Surrogate-model predictions

estimated r2SCAN run on LaAlO3 (R-3c), N migration by the interstitial mechanism, rhombohedral, charge +5 finished: long-range migration barrier = 2.1 eV
estimated r2SCAN run on TaC, Ge_Ta–V_Ta pair, rock-salt finished: hopping barrier for long-range diffusion = 4.36 eV
ML-r2SCAN run on SiC (P63mc), Ca migration by the vacancy mechanism, 4H, on Si's site, paired with a vacancy of Si, charge +2 finished: long-range migration barrier = 4.79 eV
estimated HSE06 run on cuprite Cu2O, one Ge atom in place of a host Cu atom immediately neighbouring the Al-on-Cu substitution finished: binding energy at E_F = mid-gap = -0.15 eV